AuIn₅Se₈ (space group P-42m), V_Se⁰ defect, in the selenium-rich limit
functional: ML-r2SCAN meta-GGA
defect formation energy: 1.40 eV

C₈H₂₄N₄P₄ (space group I4₁/a), V_C⁰ defect, in the carbon-rich limit
functional: ML-r2SCAN+rVV10
defect formation energy: 0.62 eV

HgCuF₄ (space group I4/mcm), V_Cu⁰ defect, in the copper-rich limit
functional: ML-r2SCAN meta-GGA
defect formation energy: 4.85 eV

Sr₅Pt₂O₉ (space group P321), V_Sr⁰ defect, in the strontium-rich limit
functional: ML-r2SCAN meta-GGA
defect formation energy: 6.74 eV